Estimates, from a fitted model

For each compound: ML-estimated thermal conductivity [W/(m K)]; ML-estimated highest phonon frequency [cm⁻¹]; ML-estimated linear thermal expansion coefficient [10⁻⁶/K]; ML-estimated elastic modulus E [GPa]; ML-estimated incompressibility [GPa]
CuCr1.18Sn0.82S4 | 1.35 380 11 90 78
Ga3H2C6O3 | 5.1 2800 16 40.5 24.3
Cd0.94Be0.06Te | 2.44 300 5.9 39.5 42.9
Mg2O5Rb2Tl4 (P42/mnm) | 1.10 550 18 42.0 34.8
Lu6O12Se | 3.05 780 9 198 171
Mn5Si0.48P0.52B2 | 9.2 650 12 277 167
CCuEr2O4S2 | 1.99 1400 11 100 88
AgGa2 | 60 180 20 61 80
La3Mn2P3O14 | 2.66 1100 10 124 106
CuGa1.6Pd0.4S4 | 2.75 400 10 67 58
BiCsTe2 | 0.57 120 22 36.6 26.2
EuMg1.5Sr0.5Sb2 | 2.52 230 14 64 37.2
CsCd0.5Zn0.5Sb | 0.92 170 24 34.5 22.4
TmAlPt | 18.2 300 11 108 127
Cd3F10K4 | 2.43 430 17 54 50
Hf2TaBe12Sb2Rh2 | 16.4 690 9 251 144